Task: estimate the ML-r2SCAN+U result for CuZnW2O8 (copper zinc tungsten oxide) [P-1].
Answer: hole effective mass mh* 5.1 m_0

Q: What does ML-r2SCAN+rVV10 with HSE06 band edges give for silver indium sulfide (101) with a vanadium aluminum carbide (0001) overlayer (remark: this method failed a lab check)?
A: The Ec − EF at the interface is 0.18 eV.

Q: What does ML-DFT (r2SCAN) give for intermetallic ReRuFe [Cmcm]?
A: The incompressibility is 274 GPa.

Task: estimate the ML-DFT (r2SCAN) result for Pb2Pt7O16 (lead platinum oxide) [R-3].
Answer: formation energy -0.73 eV per atom

Q: What does ML-DFT (r2SCAN) give for SrGe2O4 [P2_1/c]?
A: The electron band mass is 1.24 m_0.

Q: What does ML-DFT (r2SCAN) give for Mg7CdNb16O32 (magnesium cadmium niobium oxide) [Cm]?
A: The electronic dielectric permittivity εel (r2SCAN meta-GGA) is 7.43.

Q: What does ML-DFT (r2SCAN) give for a (0001)-oriented surface of RaMg(CO3)2 [R-3m]?
A: The specific surface energy is 0.59 J/m².

Q: What does ML-r2SCAN+rVV10 give for a magnesium(0001) contact to antimonene monolayer?
A: The unrelaxed work of adhesion is 0.48 J/m².

Task: estimate the ML-DFT (r2SCAN) result for Zr6FeAl2 deposited on InAlP2(001).
Answer: areal energy density of the interface -0.69 J/m²

Q: What does ML-r2SCAN+rVV10 with HSE06 band edges give for germanium selenide (100) with a Pt2Ge(10-11) overlayer (remark: this method failed a lab check)?
A: The Ec − EF at the interface is 0.74 eV.

Q: What does ML-DFT (r2SCAN) give for a solid solution of tantalum in aluminum at a temperature of 450 K?
A: The free energy of grain boundary segregation is -0.32 eV.

Task: estimate the ML-r2SCAN+rVV10 result for amorphous Ti87Zr13 oxide (remark: a learned potential made the glass).
Answer: density 4.17 g/cm3

Q: What does ML-HSE06+SOC give for the interface of In0.1875Al0.5Ga0.3125N with In0.0625Al0.1875Ga0.75N (substrate: GaN(10−10)) (remark: this method failed a lab check)?
A: The conduction band offset Ec(In0.0625Al0.1875Ga0.75N) − Ec(In0.1875Al0.5Ga0.3125N) is 0.02 eV.

Task: estimate the ML-DFT (r2SCAN) result for CsRbCu2Te2 (cesium rubidium copper telluride) [P31m].
Answer: electron band mass 0.217 m_0

Task: estimate the ML-r2SCAN+rVV10 with HSE06 band edges result for an yttrium(10-10) contact to lead iodide monolayer (remark: this method failed a lab check).
Answer: Ec − EF at the interface 1.19 eV

Q: What does ML-DFT (r2SCAN) give for AgGaGeS4 [I-4]?
A: The electronic dielectric constant is 5.81.

Task: estimate the ML-DFT (r2SCAN) result for intermetallic Fe3CoNi4 [P4/mmm].
Answer: formation energy -0.08 eV per atom

Q: What does ML-r2SCAN+rVV10 give for a purple plague (111) contact to WSSe monolayer (S side down)?
A: The unrelaxed work of adhesion is 0.59 J/m².

Task: estimate the ML-r2SCAN+U result for CuYF5 (copper yttrium fluoride) [C2/c].
Answer: estimated bandgap 3.27 eV

Q: What does ML-r2SCANh give for CaTlTaO5 (calcium thallium tantalum oxide) [Pbca]?
A: The static dielectric constant κ is 27.3.

Q: What does ML-r2SCAN+rVV10 with HSE06 band edges give for a zirconium silicon telluride contact to bismuth telluride monolayer (remark: this method failed a lab check)?
A: The Ec − EF at the interface is -0.11 eV.

Q: What does ML-DFT (r2SCAN) give for a neutral vacancy on the Pt sublattice (V_Pt) in Pt2P3S3 [R-3] (Pt-rich)?
A: The formation enthalpy is 2.03 eV.

Task: estimate the ML-hybrid DFT (HSE06) result for Rb2Ca2H8SeO10 [P21/c].
Answer: estimated bandgap 5.91 eV

Q: What does ML-hybrid DFT (HSE06) give for SrSn2As2 [R-3m]?
A: The estimated bandgap is 0.03 eV.

Q: What does ML-DFT (r2SCAN) give for Fe68Ti11Si6B15 glass (at.%) (remark: a learned potential made the glass)?
A: The density is 6.80 g/cm3.

Q: What does ML-DFT (r2SCAN) give for the (001) surface of LiTi2O4F [Cmcm]?
A: The ionization potential is 7.16 eV.

Q: What does ML-hybrid DFT (HSE06) give for ScSF [P-6m2]?
A: The estimated bandgap is 2.30 eV.

Task: estimate the ML-r2SCAN+rVV10 result for CdH8C9S2N5 [Cm].
Answer: electron band mass 6.1 m_0

Q: What does ML-DFT (r2SCAN) give for largely disordered Y3Rh on amorphous Al2O3 with 7 O/nm² between them (remark: a learned potential made the glass)?
A: The unrelaxed W_sep is 3.26 J/m².

Task: estimate the ML-r2SCAN with HSE06 band edges result for a C-for-O substitution (C_O) in LaOF [P4/nmm] (remark: further charges may be stable).
Answer: (0/−) charge transition level above the VBM 3.33 eV

Task: estimate the ML-DFT (r2SCAN) result for ScNi2Ga deposited on gallium antimonide (100).
Answer: areal energy density of the interface 0.33 J/m²

Task: estimate the ML-DFT (r2SCAN) result for the interchange of one Ga atom and one Ag atom in intermetallic AgGa2Al [R3m] (charge: 0).
Answer: energy cost of swapping two nearby atoms 0.16 eV